a-(Ta2O5)0.363(Al2O3)0.25(SiO2)0.387 was studied in ML-r2SCAN+rVV10 (remark: a learned potential made the glass), where its formation energy equals -3.04 eV/atom.